Zr in P6/mmm, #191, dilute solid solution of indium by ML-r²SCAN -> heat of solution ΔH_sol from the pure element -0.85 eV
Ru2PtGa in Fm-3m, #225, (110) facet by ML-RPBE -> Ead of N using RPBE -0.38 eV
BiBr in C2/m, #12, at 300 K by ML-r²SCAN+rVV10 -> kL (no isotope scattering) 0.89 W/(m·K)
Ra3Al2InHg6As9 in Cmce, #64 by ML-r²SCAN+rVV10 (remark: without LO-TO splitting) -> ω_max(Γ) 331 cm-1
ScV2Pt6 in Cmcm, #63, (010) facet by ML-RPBE -> Ead of H using RPBE -0.26 eV
LiAg2PS4 in P2/c, #13 by ML-r²SCAN -> shear modulus 12.1 GPa
H-terminated diamond (111) with a LaTe overlayer by ML-r²SCAN with HSE06 band edges (remark: this method failed a lab check) -> Schottky barrier height for electrons 4.15 eV
LiMg4Ni2H13 in Cc, (010) surface, from the bulk band edges by ML-HSE -> valence band maximum below the vacuum level 5.38 eV